crystal & space group & method & η$_{max}$ of an ideal 0.5 μm thick solar cell (direct transitions only) [%] \\
\hline
MoO$_6$ScZr & P4$_2$nm, No. 102 & ML-r2SCAN+U shifted to the HSE06 gap & 13.0 \\
Ta2NbH5F10 & Pmc21 & ML-r2SCAN+rVV10 shifted to the HSE06 gap & 0.4 \\
anhydrous sodium tetraborate & I4$_1$cd, No. 110 & ML-r2SCAN shifted to the HSE06 gap & 0.0 \\
K$_2$NiO$_4$Zn & P2/c, No. 13 & ML-r2SCAN shifted to the HSE06 gap & 8.9 \\